A fitted model's guesses for known or invented materials (not calculations):

FrF in P4/nmm
functional: ML-r2SCAN+rVV10
shear modulus: 8.9 GPa

Pd1 Ti5 Zn4 in P4/mmm, #123
functional: ML-r2SCAN meta-GGA
shear modulus: 56 GPa

Ca5Sc2Ir in Cmcm
functional: ML-DFT (PBEsol)
shear modulus: 12.7 GPa

Cd27Au5 in P4/mmm
functional: ML-r2SCAN meta-GGA
shear modulus: 16.2 GPa

Cu1 Pd1 Se2 in C2/m, #12
functional: ML-r2SCAN+rVV10
shear modulus: 19.6 GPa

Al2 Be1 O6 Si1 in Pnma, #62
functional: ML-r2SCAN meta-GGA
shear modulus: 144 GPa

Ag1 Ca1 N1 Pd6 in F-43m, #216
functional: ML-r2SCAN meta-GGA
shear modulus: 43.0 GPa

Ag2 Ga1 Mg3 Y3 in P31m, #157
functional: ML-r2SCAN meta-GGA
shear modulus: 26.7 GPa

Bi2 Cd1 Cl1 I1 O4 Zn1 in Pm, #6
functional: ML-r2SCAN+rVV10
shear modulus: 19.5 GPa

As4 Ge1 Hg1 In2 in Pmn21, #31
functional: ML-r2SCAN meta-GGA
shear modulus: 29.0 GPa

B2 P1 W5 in I4/mcm, #140
functional: ML-r2SCAN meta-GGA
shear modulus: 150 GPa

AgAs2InS5 in C2/m
functional: ML-r2SCAN meta-GGA
shear modulus: 14.2 GPa